Estimates, from a fitted model

For each compound: ML-estimated melting point [K]; ML-estimated modulus of rigidity [GPa]
YI2 is 1105 11.0
PtI (space group F-43m) is 961 13.8
TiSn2 is 1323 55
ScV (space group Pm-3m) is 1609 33.8
Ir2CuSb is 1580 70
CsAgTe is 1047 12.3
Be0.56Zn0.44Se is 1653 39.7
Zr2C2.881Os0.05 is 2782 133
Pt0.46Ru0.54 is 2046 143
RbTl3Cl4 is 649 7.2
TlRb2I5 is 624 4.88
Ho0.2Sm0.8S0.99O0.006 is 2341 42.2
InCo3H9 is 706 44.3
SrTl3 is 960 14.2
Tl2Ge(AsSe3)2 is 643 10.9
MgTa4O11 is 1994 74
GdAgCl4 (space group P-1) is 808 10.9
Rb3Mn3Bi2Br9I6 is 727 5.9
LaRb3F6 is 1217 12.9
Mn2N2O (space group Cmc21) is 1303 46.7
Ni2Pd7 is 1578 58
Y26Ni8Pt9 is 1385 23.9
RbPd2O3 is 1250 18.6
K3PrFe3Cl12 is 778 10.3
YbSi2 is 1574 50.0
K2.94Rb0.06GdCl6 is 971 8.9
IrBr4 is 506 7.9
OsBr4 is 503 7.4
AuC2 is 1189 37.0
Ni7Sb2P2 is 1297 54
Sr2ZrF8 (space group Pnma) is 1223 32.7
DySc is 1591 26.7